Estimated by a model fitted to DFT

Formula	System	Functional	Remark	Result
monoclinic HfO$_{2}$	Ti–Cu defect pair (Ti$_{\mathrm{Hf}}$–Cu$_{\mathrm{i}}$)	ML-HSE06	shallow levels aren't counted	(3+/2+) CTL above the VBM 0.71 eV
monoclinic ZrO$_{2}$	Ba–F defect pair (Ba$_{\mathrm{Zr}}$–F$_{\mathrm{i}}$)	ML-estimated HSE06	shallow levels aren't counted	(-/3-) CTL above the VBM 2.28 eV